# Output of a DFT surrogate for materials that may not exist (not first-principles results)

ML-r²SCAN run on IrLa2Zn2 (P21/m) finished: estimated energy gap = 0.00 eV